Output of a DFT surrogate for known or invented materials (not calculations).

C<sub>7</sub>H<sub>11</sub>LaN<sub>10</sub>O<sub>6</sub> (I2<sub>1</sub>2<sub>1</sub>2<sub>1</sub>), (013) surface plane / ML-r2SCAN meta-GGA / surface energy 0.3 J/m²
In<sub>0.625</sub>Ga<sub>0.375</sub>As<sub>0.5</sub>Sb<sub>0.5</sub>/AlP interface, coherently strained to (001)-oriented GaSb / ML-HSE06 with spin–orbit coupling (remark: this method failed a lab check) / hole barrier from the first layer into the second 0.8 eV
Li<sub>3</sub>FeO<sub>4</sub> (Pnma) / ML-DD-RSH-CAM with spin-orbit coupling / estimated band gap 3.8 eV
PbPdF4 (I4/mcm), Pb and Pd on each other's sites, charge: 0 / ML-r2SCAN meta-GGA / energy to exchange two nearby atoms 1.7 eV
ZrIr<sub>3</sub> contact to AlP(001) / ML-r²SCAN with HSE06 band edges (remark: this method failed a lab check) / electron barrier 0.6 eV
Nb<sub>3</sub>Sn contact to AlN(10-10) / ML-r²SCAN with HSE06 band edges (remark: this method failed a lab check) / electron barrier 2.6 eV
Mo<sub>3</sub>Ni/Al<sub>2</sub>O<sub>3</sub> interface / ML-r2SCAN meta-GGA (remark: a learned potential made the glass) / unrelaxed work of separation 2.1 J/m²
CsYCuBr<sub>6</sub> (P1) / ML-HSE06 hybrid DFT / estimated band gap 1.9 eV